Approximate values from a learned model.

At the ML-r2SCAN level, NaSc₂OF₅(001) in No. 119 shows an ionization potential of 6.6 eV.

According to ML-r2SCAN+rVV10, NaCoVSe₃(101) in No. 11 has an ionization potential of 4.6 eV.